Machine-learning estimates, not calculations

| compound | functional | remark | work of separation [J/m²] |
|---|---|---|---|
| cubic BaNbO₃(110) grown on hexagonal NbSi₂(0001) | surrogate r²SCAN+rVV10 | - | 1.62 |
| cubic CdTe(110) grown on distorted antiperovskite Ca₃AsN(100) | surrogate r²SCAN+rVV10 | - | 1.18 |
| tetragonal YSi₂(001) grown on hexagonal NbAu₂(10-10) | surrogate r²SCAN+rVV10 | - | 4.03 |
| tetragonal TiAlN₂(001) [rock salt (100)] grown on cubic KCl(100) | surrogate r²SCAN+rVV10 | this method failed a lab check: work of separation | 0.41 |
| P63/mmc Mg(0001) on Pm-3m ErMg(111) | surrogate r²SCAN+rVV10 | - | 1.7 |
| orthorhombic Cu₃Ge(100) grown on W5Si3-type V₅Si₃(101) | surrogate r²SCAN+rVV10 | - | 3.3 |
| Pnma PtGe(001) on I41/amd TiO2(112) | surrogate r²SCAN+rVV10 | this method failed a lab check: work of separation | 0.57 |
| cubic Si(110) grown on cubic MgSe₂(110) | surrogate r²SCAN+rVV10 | - | 1.68 |
| cubic BeSe(111)A grown on trigonal CaMg₂As₂(0001) | surrogate r²SCAN+rVV10 | - | 0.75 |
| inverse perovskite Ti₃AlN(110) grown on tetragonal AgAlS₂(101) | surrogate r²SCAN+rVV10 | this method failed a lab check: work of separation | 2.91 |
| α-Ti₃SiC₂(10-12) grown on hexagonal Hf(10-10) | surrogate r²SCAN+rVV10 | - | 3.99 |
| Cmcm Zr3AlN(001) on I4/mmm Gd2BiO2(103) | surrogate r²SCAN+rVV10 | - | 2.3 |
| hexagonal YCu₅(11-21) grown on hexagonal BaAgSb(11-20) | surrogate r²SCAN+rVV10 | this method failed a lab check: work of separation | 1.66 |
| P6/mmm LaZn5(10-10) on P4/mbm Ta3B2(111) | surrogate r²SCAN+rVV10 | - | 3.87 |
| cubic BAs(111)B grown on hexagonal YSF(0001) | surrogate r²SCAN+rVV10 | - | 0.55 |
| orthorhombic Ru₂Si(100) grown on MgCu2-type ZrW₂(100) | surrogate r²SCAN+rVV10 | - | 6.06 |
| hexagonal HfB₂(0001) grown on L12 ThRh₃(100) | surrogate r²SCAN+rVV10 | - | 6.12 |
| face-centered cubic Rh(111) grown on cubic V₃Si(110) | surrogate r²SCAN+rVV10 | - | 5.81 |
| CaF2-type NiSi₂(111) grown on orthorhombic Cu₂SnTe₃(101) | surrogate r²SCAN+rVV10 | - | 1.22 |
| hexagonal Pt₂Si₃(0001) grown on cubic GaAs(111)B | surrogate r²SCAN+rVV10 | this method failed a lab check: work of separation | 2.08 |
| WC-type ZrTe(11-20) grown on tetragonal SnO₂(110) | surrogate r²SCAN+rVV10 | this method failed a lab check: work of separation | 2.07 |
| P4/mmm CuAu(110) on Cmcm FeAl6(100) | surrogate r²SCAN+rVV10 | - | 2.86 |
| face-centered cubic Th(100) grown on cubic YH₂(110) | surrogate r²SCAN+rVV10 | - | 1.9 |
| fluorite-type PtIn₂(111) grown on α-Ti₃SiC₂(0001) | surrogate r²SCAN+rVV10 | - | 2.99 |
| orthorhombic CaTi₂O₄(010) grown on rhombohedral NiCl₂(0001) | surrogate r²SCAN+rVV10 | this method failed a lab check: work of separation | 0.43 |
| NiAs-type RhTe(10-11) grown on rhombohedral Bi(01-15) | surrogate r²SCAN+rVV10 | - | 1.3 |
| rhombohedral Ni₃S₂(01-12) grown on tetragonal CuGaSe₂(103) | surrogate r²SCAN+rVV10 | this method failed a lab check: work of separation | 1.59 |
| cubic CdTe(110) grown on orthorhombic Ag₂GeO₃(011) | surrogate r²SCAN+rVV10 | - | 1.2 |
| rhombohedral BaSnF₆(01-12) grown on pyrochlore Gd₂Ti₂O₇(110) | surrogate r²SCAN+rVV10 | - | 0.89 |
| monoclinic Zn₂V₂O₇(021) grown on cubic CuCl(110) | surrogate r²SCAN+rVV10 | - | 0.5 |
| hexagonal TaB₂(10-11) grown on cubic FeNi₃(111) | surrogate r²SCAN+rVV10 | - | 4.41 |
| monoclinic Ta₂Se₃(10-1) grown on tetragonal RuIn₃(001) | surrogate r²SCAN+rVV10 | this method failed a lab check: work of separation | 0.8 |